# Estimates from a network trained on simulations for possibly hypothetical materials

| Compound | Method | Remark | Formation energy [eV/atom] |
|---|---|---|---|
| Si₀.₆Mg₀.₄O₀.₉₂N₀.₄₅₃ glass | ML-DFT-r2SCAN | a learned potential made the glass | -2.26 |
| 56.9Y₂O₃-15.5Al₂O₃-27.6SiO₂ glass (mol%) | ML-DFT-r2SCAN | a learned potential made the glass | -3.47 |
| Ge₀.₅₄Y₀.₃₅Al₀.₁₁O₁.₄₆₉N₀.₂ glass | ML-DFT-r2SCAN | a learned potential made the glass | -2.57 |
| amorphous Ta53Si47 oxynitride with 11% N | ML-DFT-r2SCAN | a learned potential made the glass | -2.69 |